Predictions of a model fitted to DFT (not calculations)

When AlSi3N5 in P21 is calculated with ML-r2SCAN and HSE06, the static k value is 7.5.
We ran ML-r2SCAN on LuYSr2S2O12 in P21/c and found that its static k value is 10.3.
We ran ML-r2SCAN on Sr2CdN2 in I4/mmm and found that its static k value is 16.1.
When Ba4Sb2Te in I-42d is calculated with ML-r2SCAN and r2SCAN+rVV10, the static k value is 17.2.